Values estimated by a neural network.

When RbV3O8 (Ibam, orthorhombic) is calculated with ML-DFT-r2SCAN, the electronic permittivity is 4.2.

When Zr5O3N4 (C2/m, monoclinic) is calculated with ML-DFT-PBEsol, the formation energy is -2.4 eV per atom.

When Br on Se's site in WSe2 (P63/mmc) is calculated with ML-r2SCAN+rVV10 with HSE06 band edges (remark: further charges may be stable), the transition level above valence band (0/-1) is 1.5 eV.

When a NbIr/3C-SiC(110) Schottky contact is calculated with ML-r2SCAN with HSE06 band edges (remark: this method failed a lab check), the electron barrier is 0.7 eV.

When Fe(N2H5)2(SO4)2 (P-1) is calculated with ML-r2SCAN+U+rVV10 and HSE06, the static dielectric constant is 5.8.

We ran ML-r2SCAN+rVV10 on the Sr3BiP(001) surface (P2_1/c, monoclinic) and found that its surface energy is 0.7 J/m².

When a-Ag23Ge6S71 is calculated with ML-r2SCAN+rVV10 (remark: a learned potential made the glass), the formation energy is 0.0 eV/atom.

We ran ML-DFT-r2SCAN on a-SiO2/(Gd,Pa)Ox/a-HfO2 (Gd:Pa = 75:25 in the interlayer) (remark: a learned potential made the glass; this method failed a lab check; the HfO2 is largely crystalline) and found that its threshold shift is -0.30 V.

We ran ML-r2SCAN+rVV10 on hexagonal Ti(10-11) on tetragonal La2O2Te(103), lattice match 4 (remark: this method failed a lab check) and found that its work of separation is 1.9 J/m².

We ran ML-DFT-r2SCAN on Nb7Pd9 (I4/mmm, tetragonal) and found that its mean linear thermal expansion at 300 K is 9 ppm/K.

We ran ML-DD-RSH-CAM on Sb on Te's site in Li2CdGeTe4 (I-42m) (remark: further charges may be stable) and found that its transition level above valence band (0/-1) is 1.1 eV.

We ran ML-r2SCAN+rVV10 on RbAuBr4 (P21/c) and found that its electron effective mass is 1.5 electron masses.

We ran ML-DFT-HSE06 on In2Te2Se (R-3m, rhombohedral) and found that its predicted band gap is 0.0 eV.

We ran ML-r2SCAN+rVV10 with HSE06 band edges on Co(0001) on CaF2(110) (fluorite structure) and found that its electron barrier is 4.3 eV.

When the (120) surface of Na2CdTiO4 (Pmn21) is calculated with ML-DFT-r2SCAN, the surface energy is 0.6 J/m².

We ran ML-r2SCAN, without spin-orbit coupling, over all directions on Sr2(SO4)2·H2O (P3_1, trigonal) and found that its electron effective mass is 0.5 electron masses.

We ran ML-RPBE on the Ca3Co2Ge3(001) surface (Cmcm, orthorhombic) and found that its adsorption energy of H by RPBE is -0.5 eV.

We ran ML-r2SCAN+rVV10 on monolayer BiOBr on Ti2CCl2 and found that its unrelaxed work of separation is 0.2 J/m².

When the Y2Pd2As(112) surface (Immm, orthorhombic) is calculated with ML-DFT-r2SCAN, the surface energy is 1.0 J/m².

We ran an ML model of a dielectric-dependent hybrid + spin-orbit coupling on the PbHf0.25Sn0.75O3/Sr0.5Pb0.5SnO3 heterojunction, (001) orientation, at the in-plane lattice constant of NdScO3 (remark: this method failed a lab check) and found that its hole barrier from the first layer into the second is 0.1 eV.

We ran an ML model of a learned potential on a-Ge18Si19As6Se43S14 and found that its density is 3.4 g/cm³.

When Pu3Cr2Ag6Bi6Se21 (P6_3mc, hexagonal) is calculated with ML-r2SCAN+rVV10, the hole mass is 1.8 m_e.

When PdCuAuZn (F-43m, cubic) is calculated with ML-DFT-r2SCAN, the plasma frequency is 7.9 eV.

When the (110) surface of Ti5GeSi2 (Cmcm) is calculated with ML-DFT-r2SCAN, the work function is 3.9 eV.